| compound | space group | theory | electron mass (in the ab plane) [m_e] |
|---|---|---|---|
| kalistrontite (K2SrS2O8) | - | ML-DFT-r2SCAN | 0.52 |
| RaCa2MoO6 | R-3 | ML-DFT-r2SCAN | 1.51 |
| NaScVCl6 | R3c | ML-r2SCAN+U | 10.0 |
| Ca2Cd2As2S | R-3m | ML-r2SCAN+rVV10 | 0.146 |
| TiMg2GeN4 | I-42m | ML-DFT-r2SCAN | 0.72 |
| PdRhGeO6 | P42nm | ML-DFT-r2SCAN | 6.1 |
| Cd2PCl | I-42d | ML-DFT-r2SCAN | 0.188 |
| CaMnCr3InO12 | P4122 | ML-r2SCAN+U | 11.7 |